Calculated results with some random noise added

approximate HSE06 gives the C_Al-Ti_Al complex in corundum (Al2O3) (remark: C_Al–Ti_Al(-3) has rearranged away from the named sites; the host may rearrange around C_Al(-3)) a stabilization energy of the pair in C_Al(-3) + Ti_Al(0) → C_Al–Ti_Al(-3) of 1.44 eV.
approximate HSE06 predicts that Ge at a La site beside Al at a La site in hexagonal La2O3 has a binding energy, neutral complex from neutral partners of -0.08 eV.